# ML estimates for materials that may not exist (not simulated directly)

ML-r2SCAN+rVV10 with HSE06 band edges predicts that half-Heusler YNiSb(100) covered by hexagonal SrTa4O11(10-12) has a valence band offset ΔE_v (positive if lower in the substrate) of -4.07 eV. an ML model of a dielectric-dependent hybrid + SOC predicts that the junction between Ba0.5Sr0.5Hf0.25Sn0.75O3 and SrZrO3, coherently strained to (001)-oriented Sr0.5Ca0.5SnO3 (remark: this method failed a lab check) has a valence band offset ΔE_v (positive if lower in the second layer) of -0.14 eV. ML-HSE06 + SOC gives the junction between In0.625Ga0.375As0.875P0.125 and InxAl1−xP (x = 0.75), coherently strained to (001)-oriented InP (remark: this method failed a lab check) a valence band offset ΔE_v (positive if lower in the second layer) of 0.46 eV. ML-r2SCAN+rVV10 predicts that the (001) surface plane of ThCaSe3 (Pnma) has a surface energy γ of 0.70 J/m². ML-DFT (r2SCAN) predicts that the (0001) surface plane of Hg2Y (P6/mmm) has a surface energy γ of 0.98 J/m². ML-DFT (r2SCAN) predicts that the (100) surface plane of nickel ditelluride (NiTe2) (Pa-3) has a work function of 4.63 eV. ML-r2SCAN+rVV10 predicts that tetragonal Si3Ge(110) [diamond structure (100)] on half-Heusler NdPdBi(110) (remark: this method failed a lab check) has a work of interfacial separation of 1.77 J/m². ML-DFT (r2SCAN) gives amorphous 83.7SiO2–9.9La2O3–6.4Ta2O5 (mol%) (remark: a learned potential made the glass) an estimated band gap E_g including band-tail states of 4.25 eV.